Machine-learning estimates for real and hypothetical materials:

ML-DFT-r2SCAN run on MgSrLiSiN3 [C2/m, No. 12], evaluated at temperature T = 300 K finished: monoisotopic lattice thermal conductivity = 4.7 W m-1 K-1
ML-DFT-r2SCAN run on Au6Ba5Se2F12 [C2/c, No. 15], evaluated at temperature T = 300 K finished: monoisotopic lattice thermal conductivity = 0.88 W m-1 K-1
ML-DFT-r2SCAN run on La8PbSrSi6O26 [P3, No. 143], evaluated at temperature T = 300 K finished: monoisotopic lattice thermal conductivity = 1.23 W m-1 K-1
ML-r²SCAN+U run on Ag3Ta4BaI3O21 [P-4m2, No. 115], evaluated at temperature T = 300 K finished: monoisotopic lattice thermal conductivity = 1.58 W m-1 K-1
ML-DFT-r2SCAN run on GaInAl2B2Sb6 [Cmcm, No. 63], temperature: 300 finished: direction-averaged phonon thermal conductivity of the isotopically pure crystal at room temperature from the Boltzmann transport equation with r2SCAN = 11.5 W m-1 K-1
ML-DFT-r2SCAN run on SiP2Se6 [R3] finished: direction-averaged phonon thermal conductivity of the isotopically pure crystal at room temperature from the Boltzmann transport equation with r2SCAN = 3.18 W m-1 K-1
ML-DFT-r2SCAN run on PbAs2O7 [C2/c, No. 15], evaluated at temperature T = 300 K finished: monoisotopic lattice thermal conductivity = 2.60 W m-1 K-1
ML-r²SCAN+rVV10 run on In2Rh4Ta3Sb3 [P-43m, No. 215], temperature: 300 finished: direction-averaged phonon thermal conductivity of the isotopically pure crystal at room temperature from the Boltzmann transport equation with r2SCAN = 13.4 W m-1 K-1
ML-r²SCAN+U run on FeCoCuF6 [P42nm, No. 102], evaluated at temperature T = 300 K finished: monoisotopic lattice thermal conductivity = 3.3 W m-1 K-1
ML-r²SCAN+U run on AgZn2Mn2BaF14 [Cm, No. 8], evaluated at temperature T = 300 K finished: monoisotopic lattice thermal conductivity = 1.27 W m-1 K-1
ML-DFT-r2SCAN run on ZnMg3ON2 [P4/mmm, No. 123], evaluated at temperature T = 300 K finished: monoisotopic lattice thermal conductivity = 18.3 W m-1 K-1
ML-DFT-r2SCAN run on InYS3 [Pnma, No. 62], evaluated at temperature T = 300 K finished: monoisotopic lattice thermal conductivity = 1.55 W m-1 K-1
ML-r²SCAN+rVV10 run on Ti3Zr3Sr4O16 [C2, No. 5], evaluated at temperature T = 300 K finished: monoisotopic lattice thermal conductivity = 2.37 W m-1 K-1
ML-r²SCAN+U run on MnTe2O6 [P21/c, No. 14], evaluated at temperature T = 300 K finished: monoisotopic lattice thermal conductivity = 8.5 W m-1 K-1
ML-r²SCAN+rVV10 run on LiFeSeS [I212121], at 300 K finished: monoisotopic lattice thermal conductivity = 7.2 W m-1 K-1
ML-DFT-r2SCAN run on ThRb2TeO6 [Fm-3m, No. 225], evaluated at temperature T = 300 K finished: monoisotopic lattice thermal conductivity = 7.8 W m-1 K-1